Approximate values: calculated results with some random noise added.

Our approximate HSE06+SOC estimate of the valence band offset E$_v$(first layer) − E$_v$(second layer) for In0.875Ga0.125Sb/In0.9375Al0.0625Sb on InSb(001) (remark: a layer has next to no gap) is about 0.0 eV.
For the interface of Si$_{0.09375}$Ge$_{0.90625}$ with AlAs, (110) orientation, at the in-plane lattice constant of Ge, the valence band offset E$_v$(first layer) − E$_v$(second layer) expected from approximate HSE06+SOC is about 1.2 eV.
Estimated valence band offset E$_v$(first layer) − E$_v$(second layer) for the interface of In$_{0.0625}$Al$_{0.9375}$As$_{0.8125}$P$_{0.1875}$ with Ge, (110) orientation, at the in-plane lattice constant of GaAs (approximate HSE06+SOC): about -1.2 eV.
Turning to the interface of Al$_{0.9375}$Ga$_{0.0625}$As with In$_{0.3125}$Al$_{0.625}$Ga$_{0.0625}$As, (001) orientation, at the in-plane lattice constant of Al$_{0.9375}$Ga$_{0.0625}$As, the approximate HSE06+SOC valence band offset E$_v$(first layer) − E$_v$(second layer) amounts to -0.34 eV.
System: the interface of Al$_{0.75}$Ga$_{0.25}$P with GaAs, (001) orientation, at the in-plane lattice constant of GaAs; functional: approximate HSE06+SOC; valence band offset E$_v$(first layer) − E$_v$(second layer): -0.66 eV.
We report the approximate HSE06+SOC valence band offset E$_v$(first layer) − E$_v$(second layer) for GaSb/In0.5625Ga0.4375As0.5Sb0.5 on GaSb(110) as 0.3 eV.
Approximate HSE06+SOC predicts the valence band offset E$_v$(first layer) − E$_v$(second layer) for the interface of Si$_{0.5625}$Ge$_{0.4375}$ with Si$_{0.9375}$Sn$_{0.0625}$, (001) orientation, at the in-plane lattice constant of Si to be 0.21 eV.
We consider the interface of In$_{0.625}$Ga$_{0.375}$As$_{0.25}$P$_{0.75}$ with In$_{0.5}$Al$_{0.5}$As, (110) orientation, at the in-plane lattice constant of In$_{0.5}$Al$_{0.5}$As, for which the approximate HSE06+SOC valence band offset E$_v$(first layer) − E$_v$(second layer) is 0.19 eV.
Property: valence band offset E$_v$(first layer) − E$_v$(second layer); system: the interface of β-Al$_{0.75}$Ga$_{1.25}$O$_3$ with β-Al$_{0.25}$In$_{0.5}$Ga$_{1.25}$O$_3$, (010) orientation, at the in-plane lattice constant of β-Ga$_2$O$_3$ (remark: this method failed a lab check: barrier for holes); approximate dielectric-dependent hybrid+SOC value: -0.18 eV.
The approximate HSE06+SOC prediction for the valence band offset E$_v$(first layer) − E$_v$(second layer) of the interface of GaSb with In$_{0.6875}$Al$_{0.3125}$As$_{0.875}$Sb$_{0.125}$, (001) orientation, at the in-plane lattice constant of GaSb is 0.58 eV.
Checked the approximate HSE06+SOC valence band offset E$_v$(first layer) − E$_v$(second layer) for the interface of Ge with Al$_{0.3125}$Ga$_{0.6875}$As, (110) orientation, at the in-plane lattice constant of Ge and got about 0.87 eV.
Approximate HSE06+SOC | the interface of In$_{0.25}$Ga$_{0.75}$As with GaAs$_{0.5}$Sb$_{0.5}$, (001) orientation, at the in-plane lattice constant of GaAs$_{0.5}$Sb$_{0.5}$ | valence band offset E$_v$(first layer) − E$_v$(second layer) | about -0.36 eV
The valence band offset E$_v$(first layer) − E$_v$(second layer) for the interface of Si$_{0.65625}$Ge$_{0.34375}$ with Si, (001) orientation, at the in-plane lattice constant of Si, according to approximate HSE06+SOC, is 0.60 eV.
Applied to the interface of ZnTe with CdS$_{0.6875}$Te$_{0.3125}$, (001) orientation, at the in-plane lattice constant of ZnTe, approximate HSE06+SOC gives the valence band offset E$_v$(first layer) − E$_v$(second layer) as about 0.58 eV.
Next is the interface of Al$_{0.5625}$Ga$_{0.4375}$P$_{0.25}$Sb$_{0.75}$ with In$_{0.0625}$Al$_{0.9375}$As$_{0.9375}$Sb$_{0.0625}$, (110) orientation, at the in-plane lattice constant of InP, where approximate HSE06+SOC puts the valence band offset E$_v$(first layer) − E$_v$(second layer) at about 0.66 eV.
Approximate HSE06+SOC puts the valence band offset E$_v$(first layer) − E$_v$(second layer) for the interface of In$_{0.875}$Al$_{0.125}$As$_{0.9375}$P$_{0.0625}$ with ZnS$_{0.0625}$Se$_{0.4375}$Te$_{0.5}$, (110) orientation, at the in-plane lattice constant of InP at 0.52 eV.
